# Learned estimates of DFT results for possibly hypothetical materials

HgScIn2N2(20-1) surface in C2/m, no. 12 was studied in ML-DFT (r2SCAN), where its surface energy σ equals 0.4 J/m2. The (121) surface of Ca3Eu2C3P2 in Pnma was studied in ML-r2SCAN+rVV10, where its surface energy σ equals 0.9 J/m2.